Machine-learning estimates for real and hypothetical materials

ML-HSEsol gives monoclinic FeScBaSbS6 [Pc] a formation energy of -1.23 eV per atom.
ML-r2SCAN+rVV10 predicts that amorphous Ge-Te-S (30 at.% Te and 24 at.% S, balance Ge) (remark: a learned potential made the glass) has a gravimetric density of 4.71 g/cm^3.
ML-r2SCAN+U gives Vac_Co^{0} in orthorhombic Co2Be2O5 [Ima2] (Co-rich regime) a defect formation energy of 4.43 eV.
ML-r2SCAN meta-GGA predicts that hexagonal Au2Ag3Sr [P6/mmm] has a plasma frequency of 6.13 eV.
ML-HSE06 with spin–orbit coupling gives a Hg0.4375Cd0.5625S/Hg0.5Mg0.5S0.5625Se0.4375 heterostructure, strained to InP (001) (remark: this method failed a lab check) a valence band offset of Hg0.4375Cd0.5625S with respect to Hg0.5Mg0.5S0.5625Se0.4375 of 0.03 eV.
ML-r2SCAN meta-GGA predicts that largely disordered Be/amorphous HfSiO4, with 2 O/nm² at the interface (remark: a learned potential made the glass) has an unrelaxed work of separation of 2.09 J/m².
ML-HSE06 hybrid DFT gives trigonal KB4O6 [P-3] a high-frequency dielectric constant ε∞ of 2.45.
ML-r2SCAN+rVV10 gives monoclinic In4Sb3Te3Se10 [Cm] a predicted VBM–CBM gap of 0.00 eV.
ML-r2SCAN meta-GGA gives the (110) surface of Cu3PSe2Te2 [Pmn21] (from the bulk band edges) an ionization potential (IP) of 4.66 eV.
ML-r2SCAN meta-GGA gives orthorhombic Ga2CaO4 [Pnma] a static εr of 14.5.
ML-r2SCAN meta-GGA gives cubic Ni5Mg2S2O8 [Pa-3] an isotopically pure average lattice thermal conductivity at room temperature (r2SCAN, BTE) of 7.4 W/m-K.
ML-r2SCAN meta-GGA gives amorphous Te-Ti-O (cation ratio Te:Ti = 72:28) (remark: a learned potential made the glass) a static dielectric constant of 24.1.